Neural-network predictions.

* NaYP2O7 (sodium yttrium pyrophosphate) (space group P21, monoclinic): ML-DFT-HSE06 Δn 0.021
* Sc2S2Se (space group P63/mmc): ML-DFT-HSE06 Δn 0.085